ML estimates:

According to ML-r2SCAN+rVV10, RaMg2Se3 [Immm] (at 300 K) has a monoisotopic lattice thermal conductivity of 2.15 W/mK.
According to an ML model of the study of a defect (r2SCAN, against HSE06's band edges, with one trapped carrier's self-interaction removed), a F dopant on a S site in Na4Ag4BAs3S12 [R3] (remark: further charges may be stable) has a ΔE_f of the defect at midgap under optimal growth conditions for its formation of 1.25 eV.
According to ML-r2SCAN, amorphous SiO2/HfO2 with an oxide layer of 75% P and 25% Pr (remark: a learned potential made the glass; this method failed a lab check; the HfO2 is largely crystalline) has a Vth change of -0.513 V.
At the ML-r2SCAN level, Ca4Rh [C2/m] shows a room-temperature resistivity of 18.7 uOhm cm.
At the ML-HSE06 + spin-orbit coupling level, In0.625Al0.0625Ga0.3125P/Cd0.375Mg0.625S0.75Se0.25 on MgS0.5625Se0.4375(001) (remark: this method failed a lab check) shows a conduction band offset E_c(Cd0.375Mg0.625S0.75Se0.25) − E_c(In0.625Al0.0625Ga0.3125P) of 0.06 eV.
At the ML-r2SCAN level, PrH3 [P213] shows an effective mass of electrons of 0.83 m_e.
At the ML-r2SCAN+rVV10 with HSE06 band edges level, K(110) on MgF2(110) (rutile structure) shows a Φ_Bn of 1.26 eV.
According to an ML model of the study of adsorption in HSE06+D4 (starting from r2SCAN's structures), the (210) face of MgGd2ZnO5 [Pna21] has an OH adsorption energy (HSE06+D4) of 0.53 eV.
According to ML-RPBE, the (110) face of Ta2CO [Fm-3m] has a nitrogen adsorption energy calculated with the RPBE functional of -1.38 eV.
At the ML-r2SCAN+rVV10 with HSE06 band edges level, Pmn21 Cu3PSe4(110) on Ia-3 Gd2O3(110) (remark: 4f levels left out) shows a valence band offset E_v(Cu3PSe4) − E_v(Gd2O3) of 2.12 eV.
At the ML-r2SCAN level, barium orthoarsenate [P-3] shows a static relative permittivity of 13.5.
According to ML-r2SCAN, the (102) surface of Mn2CoPd [P4/mmm] has a γ_surf of 1.89 J m⁻².